Machine-learning estimates, not calculations

crystal; space group; case; theory; migration barrier [eV]
corundum Al₂O₃; R3̄c, rhombohedral; diffusion of the Re(Al)-V(Al) complex, -1 charge state; ML-estimated r²SCAN; 3.15
bixbyite Sc₂O₃; Ia3̄, cubic; interstitial As diffusion, +5 charge state; surrogate HSE; 2.22
anatase TiO₂; I4₁/amd, tetragonal; interstitial F diffusion, +1 charge state; ML-estimated r²SCAN; 1.51
SnO; P4/nmm; vanadium migration by the interstitial mechanism, tetragonal, charge +2; estimated r²SCAN; 0.96
3C-SiC; F4̄3m, cubic; diffusion of the N(C)-V(C) complex, -1 charge state; ML-predicted r²SCAN; 3.9
GaSb; -; interstitial Pt diffusion, neutral; estimated r²SCAN; 0.51
ZnSe; -; interstitial Ru diffusion, neutral; ML-r²SCAN; 0.83
GaP; -; interstitial Sn diffusion, neutral; surrogate r²SCAN; 0.81
Ni; -; diffusion of the La(Ni)-V(Ni) complex; surrogate r²SCAN; 1.66
fluorite-type CaF₂; Fm3̄m, cubic; diffusion of the Sc(Ca)-V(Ca) complex, -1 charge state; ML-r²SCAN; 2.55
zincblende ZnS; F4̄3m, cubic; interstitial Ge diffusion, +2 charge state; ML-predicted r²SCAN; 0.92
ZnO; -; interstitial Fe diffusion, +2 charge state; ML-r²SCAN; 0.72
wurtzite BeO; P6₃mc, hexagonal; interstitial Nb diffusion, neutral; ML-estimated r²SCAN; 1.78
bixbyite In₂O₃; Ia3̄, cubic; interstitial C diffusion, -2 charge state; surrogate r²SCAN; 1.92
GeO2; P3121; Cr migration by the interstitial mechanism, α-quartz, charge 0; ML-r²SCAN; 1.12
zincblende BAs; F4̄3m, cubic; interstitial Lu diffusion, +3 charge state; surrogate r²SCAN; 2.49
MgO; -; interstitial Sc diffusion, +3 charge state; surrogate HSE; 2.26
WS2; P63/mmc; Ta migration by the interstitial mechanism, bulk 2H, charge -1; ML-HSE; 1.41